Surrogate-model predictions for materials that may not exist (not simulated directly).

1. CuSr2KSe4 (I-42m), N on Se's site: ML-r2SCAN with HSE06 band edges (remark: further charges may be stable) transition level below conduction band (0/-1) 0.2 eV
2. rhombohedral InGaSe₂ (R3m, no. 160), As_Ga: ML-r2SCAN with HSE06 band edges (remark: further charges may be stable) transition level below conduction band (0/-1) 0.0 eV
3. monoclinic strontium pyroarsenate (C2/m, no. 12), V_As: ML-HSE06 (remark: further charges may be stable) transition level below conduction band (0/-1) 2.6 eV
4. tetragonal LaAgTe₂ (P-42₁m, no. 113), Ir_Te: ML-r2SCAN+rVV10 with HSE06 band edges (remark: further charges may be stable) transition level below conduction band (0/-1) 1.3 eV